Surrogate-model predictions

[ML-estimated HSE06] alpha-Al2O3, complex of substitutional Cl on the O site and N at an interstitial site (Cl_O–N_i): complex binding energy for (Cl_O-N_i)′′ from Cl_O′ + N_i′ (energy released on pairing) = 0.45 eV
[ML-HSE06] β-Ga2O3, complex of substitutional La on the Ga site and substitutional Sn on the Ga site (La_Ga–Sn_Ga): complex binding energy for (La_Ga-Sn_Ga)• from La_Ga× + Sn_Ga• (energy released on pairing) = -0.02 eV
[ML-estimated HSE06] diamond-cubic Ge, complex of a substitutional Sn atom and vanadium at an interstitial site: complex binding energy for (Sn_Ge-vanadium_i)× from Sn_Ge× + vanadium_i× (energy released on pairing) = 0.08 eV
[estimated HSE06] cubic Y2O3 in Ia-3, complex of Cu at an interstitial site and the O self-interstitial (Cu_i–O_i): complex binding energy for (Cu_i-O_i)′′′ from Cu_i′ + O_i′′ (energy released on pairing) = -0.22 eV
[ML-HSE06] α-quartz SiO2 in P3221, S on O's site next to Sr on Si's site: complex binding energy for (S_O-Sr_Si)′′ from S_O× + Sr_Si′′ (energy released on pairing) = 0.79 eV
[ML-predicted HSE06] β-Si3N4, complex of substitutional Fe on the Si site and antisite Si on the N sublattice (Fe_Si–Si_N): complex binding energy for (Fe_Si-Si_N)× from Fe_Si′ + Si_N• (energy released on pairing) = 2 eV
[ML-HSE06] InGaZnO4 in P2/m, La on In's site next to Na on Zn's site, an ordered alloy: complex binding energy for neutral pair from neutral constituents (energy released on pairing) = 0.15 eV
[estimated HSE06] wurtzite GaN in P63mc, Mn on Ga's site next to P on N's site: complex binding energy for (Mn_Ga-P_N)•• from Mn_Ga•• + P_N× (energy released on pairing) = 0.84 eV